Estimated by a model fitted to DFT

compound & functional & separation work [J m⁻²] \\
\hline
rhombohedral RbLaSe2(0001)/cubic GaAs(111)A & ML-predicted r2SCAN+rVV10 & 0.2 \\